Task: estimate the ML-r²SCAN+U and HSE06 result for strontium molybdenum oxide (Sr<sub>2</sub>Mo<sub>3</sub>O<sub>8</sub>) (P6<sub>3</sub>mc, hexagonal).
Answer: static relative permittivity 12.5